{"compound": "Ni2RhSn6", "space_group": "P-31m", "method": "ML-DFT-r2SCAN", "interband ε2 (5 eV)": 7.27}
{"compound": "Y17Mg9Zn6Ga", "space_group": "P4/nmm", "method": "ML-DFT-r2SCAN", "interband ε2 (5 eV)": 5.11}
{"compound": "CSbTi3", "space_group": "Imma", "method": "ML-DFT-r2SCAN", "interband ε2 (5 eV)": 10.6}
{"compound": "Pb4PdSe3", "space_group": "Pm", "method": "ML-r2SCAN+rVV10", "interband ε2 (5 eV)": 6.80}
{"compound": "IrNiRhZr", "space_group": "Pmmm", "method": "ML-DFT-r2SCAN", "interband ε2 (5 eV)": 10.4}
{"compound": "Au8YZn4", "space_group": "I4/mmm", "method": "ML-DFT-r2SCAN", "interband ε2 (5 eV)": 5.42}
{"compound": "Pd3Pt4Ge", "space_group": "C2/m", "method": "ML-DFT-r2SCAN", "interband ε2 (5 eV)": 6.02}
{"compound": "O2Sn3Sr6", "space_group": "C2/m", "method": "ML-DFT-r2SCAN", "interband ε2 (5 eV)": 4.73}